Predictions of a model fitted to DFT for real and hypothetical materials (not first-principles results).

Compound, Functional, Remark, Mass density [g/cm³]
amorphous Ti40Si35P25 oxide, ML-r²SCAN+rVV10, a learned potential made the glass, 2.76